Machine-learning estimates, not calculations

{"formula": "cubic BAs", "sg": "F-43m, No. 216", "case": "calcium substituting for boron paired with phosphorus substituting for boron", "xc": "ML-estimated HSE06", "remark": "shallow levels aren't counted", "acceptor level (-1/0) above Ev [eV]": 1.65}
{"formula": "c-Si", "case": "substitutional phosphorus atom paired with iron in an interstitial position", "xc": "ML-estimated HSE06", "remark": "shallow levels aren't counted", "donor level (0/+1) above Ev [eV]": 1.12}
{"formula": "4H-SiC", "case": "barium substituting for carbon paired with oxygen substituting for carbon", "xc": "ML-estimated HSE06", "remark": "shallow levels aren't counted", "double donor level (+1/+2) above Ev [eV]": 1.25}
{"formula": "monoclinic ZrO2", "case": "tantalum substituting for zirconium paired with carbon in an interstitial position", "xc": "ML-estimated HSE06", "remark": "shallow levels aren't counted", "double donor level (+1/+2) above Ev [eV]": 2.78}